Output of a DFT surrogate for possibly hypothetical materials

1. trigonal SrMg2Bi2 intermetallic (P-3m1), Y on the Sr site (Y_Sr): ML-r2SCAN+rVV10 with HSE06 band edges (remark: further charges may be stable) (0/-1) CTL above the VBM 1.30 eV
2. trigonal Y2O2S (P-3m1), F on the O site (F_O): ML-HSE06 hybrid DFT (remark: further charges may be stable) (0/-1) CTL above the VBM 4.17 eV
3. triclinic Ce3Pu2Ag5As3P2O25 (P-1), Ag vacancy (V_Ag): ML-DD-RSH-CAM (remark: further charges may be stable) (0/-1) CTL above the VBM 1.15 eV
4. aktashite (Cu6Hg3As4S12), Li on the Hg site (Li_Hg): ML-r2SCAN with HSE06 band edges (remark: further charges may be stable) (0/-1) CTL above the VBM 0.03 eV